Estimated by a model fitted to DFT

Pnma NiSi (001) deposited on P-3m1 La2O3 (0001)
functional: ML-estimated r2SCAN+rVV10
remark: this method failed a lab check: work of separation
work of separation W_sep: 1.7 J m-2

Fdd2 Y3Ge5(001) on Pm-3m TmMg(110)
functional: ML-estimated r2SCAN+rVV10
work of separation W_sep: 2.3 J m-2